1. tetragonal Ba$_2$HfTiMn$_2$Zn$_2$P$_5$ in I$\bar{4}$m2, no. 119: ML-r2SCAN interband ε2 (3 eV) 10.6
2. monoclinic BaZrIn$_2$Ga$_3$Ni$_4$ in C2, no. 5: ML-r2SCAN interband ε2 (3 eV) 13.7
3. monoclinic Y$_3$Au$_7$Zn$_4$ in C2/m, no. 12: ML-r2SCAN interband ε2 (3 eV) 8.1
4. cubic SrNiRuSn in F$\bar{4}$3m, no. 216: ML-r2SCAN interband ε2 (3 eV) 8.4
5. orthorhombic LaMgPtMo in Cmc2$_1$, no. 36: ML-r2SCAN interband ε2 (3 eV) 14.4
6. orthorhombic Ag$_4$Au$_2$Ga in Cmmm, no. 65: ML-r2SCAN interband ε2 (3 eV) 5.89
7. trigonal Sr$_2$Ag$_3$Al in P3, no. 143: ML-r2SCAN interband ε2 (3 eV) 4.21
8. cubic Y$_{12}$Ag$_6$In in Im$\bar{3}$, no. 204: ML-r2SCAN interband ε2 (3 eV) 7.67
9. orthorhombic CaTiVSb$_2$P in Ima2, no. 46: ML-r2SCAN interband ε2 (3 eV) 14.6
10. V4NiAg3Pd2 in Iba2: ML-r2SCAN interband ε2 (3 eV) 16.2
11. tetragonal Cu$_8$Ni$_{12}$Pd$_5$Au$_5$ in P4/mmm, no. 123: ML-r2SCAN interband ε2 (3 eV) 9.8
12. tetragonal Au$_2$TaSe$_4$ in P$\bar{4}$2m, no. 111: ML-r2SCAN+rVV10 interband ε2 (3 eV) 5.44
13. orthorhombic Ta$_3$Ti$_7$Si$_2$Ni$_2$Ge$_3$ in Fmm2, no. 42: ML-r2SCAN interband ε2 (3 eV) 15.1
14. Ca2Ga5Si in I4mm: ML-r2SCAN interband ε2 (3 eV) 17.9
15. tetragonal Th$_3$GeO$_4$ in P4/mmm, no. 123: ML-r2SCAN interband ε2 (3 eV) 6.87
16. tetragonal LaCu$_2$GaP in P4/nmm, no. 129: ML-r2SCAN interband ε2 (3 eV) 13.6